CuYV$_2$Te$_4$ [#160]; ML-r2SCAN meta-GGA; largest site-resolved magnetic moment: 2.62 Bohr magnetons
Ta$_3$WMn$_4$ [#47]; ML-r2SCAN meta-GGA; DOS at the Fermi level: 0.316 per eV per atom
CaBi$_8$Ir$_3$Pd$_4$ [#129]; ML-r2SCAN+rVV10; localised surface plasmon Q factor (−ε$_1$/ε$_2$) for 633 nm light: 0.19
Ca7TaSi2N9 [P21/m]; ML-r2SCAN meta-GGA; DOS effective mass m*$_{DOS}$ (holes): 3.09 m_e
SrCaZnAgSb$_2$ [#189]; ML-r2SCAN meta-GGA; T$_D$: 233 K
Na2TlAgBr6 [R3]; ML-r2SCAN meta-GGA; r2SCAN E$_g$ w/o SOC: 0.72 eV
Sr2NdGdO6 [P21/c], (010) surface; ML-r2SCAN meta-GGA; E$_{SS}$ − E$_V$ (filled surface states): 0.298 eV
LaGdSi$_2$O$_7$ [#13], T = 300 K; ML-r2SCAN meta-GGA; κ$_L$: 2.63 W m⁻¹ K⁻¹